Task: estimate the ML-r²SCAN result for Ga6LaSi2 (space group #8).
Answer: θD 295 K

Q: What does ML-r²SCAN give for Pt2Cu3Ge2 (space group #12)?
A: The θD is 236 K.